Compound, Space group, Case, Functional, Remark, Result
amorphous As₀.₃₅Sb₀.₂₁Se₀.₄₄, -, -, an ML model of a learned potential, -, density 4.79 g/cm^3
lanthanum scandate–LaSc₀.₅Al₀.₅O₃ heterointerface on a (001) KTa₀.₂₅Sb₀.₇₅O₃ substrate, -, -, an ML model of a dielectric-dependent hybrid + spin-orbit coupling, this method failed a lab check, conduction band lineup (LaAl₀.₅Sc₀.₅O₃ measured from LaScO₃) 0.08 eV
TaSiRhGa, F-43m, -, ML-HSE, -, predicted bandgap energy 0.00 eV
ThIrPd₂, P4/mmm, -, ML-r²SCAN, -, bare plasma frequency ω_pl 4.74 eV
GaSb₃Se₆, Cmc2₁, -, ML-HSE, -, predicted bandgap energy 1.48 eV
Hf₆NiGaSb, P6̄, -, ML-r²SCAN, -, formation energy from the elements -0.47 eV/atom
HfV₂C₂, R3̄m, -, "ML-r2SCAN, quasi-harmonic to first order", -, r2SCAN-calculated average linear thermal expansivity at T = 300 K 5.2 10⁻⁶/K
In₀.₅₆₂₅Al₀.₄₃₇₅As₀.₈₇₅Sb₀.₁₂₅–Al₀.₈₁₂₅Ga₀.₁₈₇₅As₀.₃₁₂₅Sb₀.₆₈₇₅ heterointerface on a (110) In₀.₃₇₅Ga₀.₆₂₅As substrate, -, -, ML-HSE06 + spin-orbit coupling, this method failed a lab check, valence band lineup (In₀.₅₆₂₅Al₀.₄₃₇₅As₀.₈₇₅Sb₀.₁₂₅ measured from Al₀.₈₁₂₅Ga₀.₁₈₇₅As₀.₃₁₂₅Sb₀.₆₈₇₅) -0.30 eV
amorphous Si69Ti21Hf10 oxynitride with 17% N, -, -, ML-r2SCAN with HSE06's shift, a learned potential made the glass; this method failed a lab check, predicted E_g (Tauc) 3.91 eV
Sr₂ZnWO₆, Fm3̄m, (110) face, ML-r2SCAN+rVV10, -, ionization energy 6.08 eV
amorphous P₀.₁₄Se₀.₁₁S₀.₇₅, -, -, ML-r2SCAN+rVV10, a learned potential made the glass, density 2.26 g/cm^3
Sc₄Ni₂Hg₅, P2/m, -, ML-r²SCAN, -, predicted bandgap energy 0.00 eV
a-Al₂O₃–largely disordered PbRu interface, -, -, ML-r²SCAN, a learned potential made the glass, unrelaxed work of separation 0.39 J m-2
Ba0.5Ca0.5TiO3/CaHfO3 on SrZrO3(001), -, -, an ML model of a dielectric-dependent hybrid + spin-orbit coupling, this method failed a lab check, conduction band lineup (CaHfO₃ measured from Ba₀.₅Ca₀.₅TiO₃) 2.64 eV
Zr, P6₃/mmc, isolated Se solute atom, ML-r²SCAN, -, solution energy relative to the elemental solute -1.16 eV
β-Ga₁.₇₅In₀.₂₅O₃–β-Al₀.₇₅In₀.₅Ga₀.₇₅O₃ heterointerface on a (010) β-AlIn₀.₂₅Ga₀.₇₅O₃ substrate, -, -, an ML model of a dielectric-dependent hybrid + spin-orbit coupling, this method failed a lab check, conduction band lineup (β-Al₀.₇₅In₀.₅Ga₀.₇₅O₃ measured from β-In₀.₂₅Ga₁.₇₅O₃) 0.19 eV
a-SiO₂–CoV interface, -, -, ML-r²SCAN, a learned potential made the glass, unrelaxed work of separation 1.54 J m-2
zirconium (0001)–ML molybdenum ditelluride interface, -, -, ML-r2SCAN+rVV10 with HSE06 band edges, this method failed a lab check, electron Schottky barrier 0.58 eV
hafnium trisulfide (001) covered by barium orthotitanate (010), -, -, ML-r2SCAN+rVV10, this method failed a lab check, work of separation 0.29 J m-2
"amorphous SiZrOxNy (Si:Zr = 89:11, O:N = 74:26)", -, -, ML-r²SCAN, a learned potential made the glass, total dielectric constant (electronic + ionic) 6.10
Mo₂TeSe₃, P1, -, ML-r2SCAN and r2SCAN+rVV10, -, optical permittivity ε_opt 13.8
V3Cr on amorphous ZrO2, -, -, ML-r²SCAN, a learned potential made the glass; this method failed a lab check, "Φ_m,eff 3.93 eV"
Sc₃Ir₂, I4/mmm, (001) face, ML-RPBE, -, ΔE_CO* (RPBE) -2.26 eV
Er₂HfS₅, Pnma, "F_S, in the growth regime where the defect forms most readily", ML-r2SCAN with HSE06 band edges, further charges may be stable, E_form (E_F at midgap) 0.16 eV